Machine-learning estimates, not calculations

C2/m Ni3Sn4(100) on P63/mmc Zr(10-11) by ML-estimated r²SCAN+rVV10 → work per unit area to separate the interface into two free surfaces 3.5 J/m2
GaSb(111)A (F-43m)/SrAgP(0001) (P63/mmc) interface by ML-estimated r²SCAN+rVV10 → work per unit area to separate the interface into two free surfaces 1.4 J/m2